Surrogate-model predictions

According to estimated HSE06 hybrid DFT, Te_{C}–C_{i} in 4H-silicon carbide (remark: shallow levels aren't counted) has an acceptor ionization energy (0/−) of 3.12 eV.
According to ML-estimated HSE06 hybrid DFT, P_{O}–Li_{i} in m-hafnium oxide has a binding energy for (P_{O}–Li_{i})^{4+} formed from P_{O}^{3+} + Li_{i}^{+} (positive means attraction) of -0.23 eV.